# Estimates from a network trained on simulations for materials that may not exist (not calculations)

We ran ML-r²SCAN on the plutonium manganese indium fluoride PuMnIn2F7 (space group P4/mmm, no. 123) and found that its electron effective mass is 9 m_0.

When a dilute Pd solute in zirconium (space group P63/mmc, no. 194) is calculated with ML-r²SCAN, the solution enthalpy referenced to the pure solute element is -0.5 eV.